Task: estimate the ML-HSE06 result for Eu2 K1 Li1 O4 (Cmcm, orthorhombic).
Answer: estimated smallest direct band-gap energy E_g,dir 3.1 eV

Task: estimate the ML-r2SCAN+rVV10 result for Cl6 K1 Rb1 Th1 (P-31c, trigonal).
Answer: estimated smallest direct band-gap energy E_g,dir 5.5 eV

Task: estimate the ML-r2SCAN+rVV10 result for Ca1 Hg1 P2 Sr1 (Cmc21, orthorhombic).
Answer: estimated smallest direct band-gap energy E_g,dir 0.9 eV

Task: estimate the ML-r2SCAN+rVV10 result for Ge1 Sr1 Te2 (P4/mmm, tetragonal).
Answer: estimated smallest direct band-gap energy E_g,dir 0.9 eV

Q: What does ML-HSE06 give for As1 Ge1 In1 O6 (P2/m, monoclinic)?
A: The estimated smallest direct band-gap energy E_g,dir is 3.4 eV.

Q: What does ML-HSE06 give for Ga1 Nb3 O9 (Pmma, orthorhombic)?
A: The estimated smallest direct band-gap energy E_g,dir is 3.6 eV.

Q: What does ML-HSE06 give for Cl13 Mo6 Rb1 (P-1, triclinic)?
A: The estimated smallest direct band-gap energy E_g,dir is 3.6 eV.

Task: estimate the ML-HSE06 result for Al6 Cu2 Ga4 O17 (Cm, monoclinic).
Answer: estimated smallest direct band-gap energy E_g,dir 3.3 eV

Q: What does ML-r2SCAN+rVV10 give for Ac2 Br12 In1 K2 Pu1 (P-3m1, trigonal)?
A: The estimated smallest direct band-gap energy E_g,dir is 1.2 eV.

Q: What does ML-r²SCAN give for Sr5(PO4)3Cl (strontium chlorophosphate) (P63/m, hexagonal)?
A: The estimated smallest direct band-gap energy E_g,dir is 6.1 eV.

Q: What does ML-r²SCAN give for KLi3Ge2F12 (R-3)?
A: The estimated smallest direct band-gap energy E_g,dir is 7.4 eV.

Q: What does ML-r2SCAN+rVV10 give for P4 Sn1 Sr4 (P42/nmc, tetragonal)?
A: The estimated smallest direct band-gap energy E_g,dir is 0.8 eV.

Task: estimate the ML-r²SCAN result for Na5FeH8 (R-3m).
Answer: estimated smallest direct band-gap energy E_g,dir 1.0 eV

Task: estimate the ML-HSE06 result for C16H16BCoO20 (I-4, tetragonal).
Answer: estimated smallest direct band-gap energy E_g,dir 4.1 eV

Q: What does ML-r²SCAN give for Co1 Hf1 N3 Y1 (C2/m, monoclinic)?
A: The estimated smallest direct band-gap energy E_g,dir is 0.5 eV.

Q: What does ML-HSE06 give for GaSb3O6 (Cmc21)?
A: The estimated smallest direct band-gap energy E_g,dir is 4.0 eV.